Approximate values: calculated results with some random noise added.

What does approximate DFT-r2SCAN give for the interfacial segregation energy relative to bulk Si$_{0.75}$Ge$_{0.25}$ of substitutional Te on Ge or Si sites at the Si/Si$_{0.75}$Ge$_{0.25}$(001) heterointerface (impurity sheet density 1.66×10¹⁴ cm⁻²) (remark: the alloy is an ordered stand-in)? -0.14 eV.
Going by approximate DFT-HSE06, the interfacial segregation energy relative to bulk In$_{0.5}$Ga$_{0.5}$As for Fe substituting for Ga or In at the In$_{0.5}$Ga$_{0.5}$As/InP(001) interface (impurity sheet density 1.43×10¹⁴ cm⁻²) should be about -0.06 eV.
The approximate DFT-r2SCAN interfacial segregation energy relative to bulk GaAs for the Sb-on-As substitutional defect at the interface of In$_{0.25}$Ga$_{0.75}$As on (001)-oriented GaAs (impurity sheet density 0.78×10¹⁴ cm⁻²) is about -0.03 eV.
Turning to S in place of Ge or Si at the interface of Ge on Si(001) (0.84×10¹⁴ per cm²), the approximate DFT-r2SCAN interface segregation energy E$_{seg}$ with respect to bulk Si amounts to about 0.0 eV.
In this work, the interface segregation energy E$_{seg}$ with respect to bulk Si for O_i at the Ge/Si(001) heterointerface (impurity sheet density 0.84×10¹⁴ cm⁻²) (remark: a nearly equal site gives another shift) at the approximate DFT-r2SCAN level is -0.02 eV.
Q: What is the approximate DFT-HSE06 interfacial segregation energy relative to bulk InP for O in place of As or P at the interface of In0.5Ga0.5As on InP(001) (1.43×10¹⁴ per cm²)? A: 0.01 eV.
Density functional theory with approximate DFT-r2SCAN puts the interface segregation energy E$_{seg}$ with respect to bulk Si for Al in place of Ge or Si at the interface of Si0.5Ge0.5 on Si(110) (0.6×10¹⁴ per cm²) (remark: the alloy is an ordered stand-in) at about -0.3 eV.
For the interfacial segregation energy relative to bulk GaN for the S-on-N substitutional defect at the interface of In$_{0.25}$Ga$_{0.75}$N on (0001)-oriented GaN (impurity sheet density 2.85×10¹⁴ cm⁻²), the approximate DFT-HSE06 value is about -0.4 eV.
For the interfacial segregation energy relative to bulk GaN of S in place of N at the interface of In0.25Ga0.75N on GaN(0001) (2.85×10¹⁴ per cm²), approximate DFT-r2SCAN yields about -0.46 eV.
